Neural-network predictions for real and hypothetical materials

* non-crystalline Si<sub>0.66</sub>W<sub>0.17</sub>Ga<sub>0.17</sub>O<sub>2.08</sub>: ML-DFT (r2SCAN) (remark: a learned potential made the glass) static relative permittivity ε<sub>r</sub> 5.1
* Cs<sub>2</sub>NaMn(CN)<sub>6</sub> (R3m): ML-DFT (r2SCAN) ε<sub>inf</sub> 2.7